## amorphous Ti40Hf35Zr25 oxide
ML-r2SCAN results
remark: a learned potential made the glass
static dielectric constant: 23.8

## DyFeSeO₆ (P312), (112̄2) surface plane
ML-r2SCAN results
surface energy: 1.10 J/m²

## Ti₂AlSn (P2₁/m)
ML-r2SCAN results
shear modulus: 55 GPa

## amorphous SiO2/HfO2 with an oxide layer of 75% Y and 25% Lu
ML-r2SCAN results
remark: a learned potential made the glass; this method failed a lab check; the HfO2 is largely crystalline
threshold shift: -0.348 V

## Ti₁₃Zn₃Sb₄N₂ (P4mm), (110) surface plane
ML-r2SCAN results
work function: 3.89 eV

## GaTa2Ge (Fm-3m), (331) surface
ML-PBEsol results
work function: 4.43 eV

## interface of BiScO₃ with BaSnO₃, pseudomorphic on Ba₀.₅Pb₀.₅ZrO₃(001)
an ML model of a dielectric-dependent hybrid + spin-orbit coupling results
remark: this method failed a lab check
electron barrier from the first layer into the second: -1.48 eV

## NbC (100)/ML GaTe junction
ML-r²SCAN+rVV10 with HSE06 band edges results
remark: this method failed a lab check
electron barrier: 0.30 eV

## HfTi₃N₄ (Pm3̄m), neutral V(Ti) center, Ti-rich
ML-r2SCAN results
formation energy: 2.50 eV

## Gd₂TlSe (Fm3̄m), (331) surface plane
ML-r2SCAN results
work function: 3.32 eV

## CuZn (110) in contact with PbO (001)
ML-r²SCAN+rVV10 with HSE06 band edges results
electron barrier: 1.03 eV

## CoSbO₄ (I4₁md)
ML-r2SCAN results
static dielectric constant: 17.5

## Hf₃Sc₆Ti₃N₁₀ (P1̄)
ML-r2SCAN results
predicted band gap: 0.00 eV

## AgLiAl₂Te₄ (P1̄)
ML-HSE06 results
electronic permittivity: 6.22

## YFe₆Ge₆ (Amm2), neutral V(Fe) center, Fe-rich
ML-r2SCAN results
formation energy: 0.87 eV

## Si₀.₆₃B₀.₃₇O₀.₅₅₈N₀.₈₃₈ glass
ML-r²SCAN with HSE06's shift results
remark: a learned potential made the glass; this method failed a lab check
predicted Tauc gap: 4.81 eV

## Hf(CO2)2 (Pbcn), (001) surface
ML-r2SCAN results
ionization energy: 7.25 eV

## LiIRe2O8 (I-4)
ML-r2SCAN results
electronic permittivity by r2SCAN: 4.18

## Co3Cu5In16 (P4/mmm)
ML-r2SCAN results
formation energy: -0.01 eV per atom

## glassy Co₇₆Nb₂₄
ML-r2SCAN results
remark: a learned potential made the glass
formation energy: 0.07 eV/atom

## CuAu (101) in contact with Ca-terminated CaZrO₃ (010)
ML-r²SCAN+rVV10 with HSE06 band edges results
electron barrier: 2.45 eV

## interface of InAlAs (68.75% In) with GaAsSb (75% Sb), pseudomorphic on GaSb(110)
ML-HSE06 + spin-orbit coupling results
remark: this method failed a lab check
hole barrier from the first layer into the second: -0.61 eV

## CoNiGaSnGe (P3m1), (112̄0) surface plane
ML-r2SCAN results
surface energy: 1.10 J/m²

## AgF (Fddd)
ML-r2SCAN results
remark: without LO-TO splitting
highest zone-center phonon: 314 cm⁻¹